Surrogate-model predictions

Within ML-r²SCAN+rVV10, Fm-3m Au(100) on Fm-3m Co2MnSn(110) is found to have a W_sep of 2.8 J m⁻².
the ZrB2(11-20)/Au(110) interface was studied in ML-r²SCAN+rVV10, where its W_sep equals 3 J m⁻².
the SrAgP(10-10)/BaTe3(101) interface was studied in ML-r²SCAN+rVV10, where its W_sep equals 0.9 J m⁻².
Within ML-r²SCAN+rVV10, P6/mmm CoSn(10-10) on P63/mmc Ho(0001) is found to have a W_sep of 3.3 J m⁻².
Within ML-r²SCAN+rVV10, the Y3Ge5(001)/AuI(001) interface (remark: this method failed a lab check: work of separation) is found to have a W_sep of 0.3 J m⁻².
the V6Si5(011)/YGa2(0001) interface was studied in ML-r²SCAN+rVV10, where its W_sep equals 2.6 J m⁻².
Within ML-r²SCAN+rVV10, the SnO2(101)/SnWO4(010) interface is found to have a W_sep of 1 J m⁻².
a film of Pb(001) on YAlO3(001) (orthorhombic perovskite structure) was studied in ML-r²SCAN+rVV10 (remark: this method failed a lab check: a work of adhesion's change between two substrates), where its W_sep equals 0.5 J m⁻².
the Ca(111)/WSe2(0001) interface was studied in ML-r²SCAN+rVV10 (remark: this method failed a lab check: work of separation), where its W_sep equals 1 J m⁻².
Within ML-r²SCAN+rVV10, the CrB4(001)/Pd2Si(11-21) interface is found to have a W_sep of 3.2 J m⁻².
Within ML-r²SCAN+rVV10, the tetragonal GeO2(100)/SrMg2As2(10-11) interface is found to have a W_sep of 0.7 J m⁻².
the Nb4AlC3(0001)/Pt3Ge(101) interface was studied in ML-r²SCAN+rVV10, where its W_sep equals 4.9 J m⁻².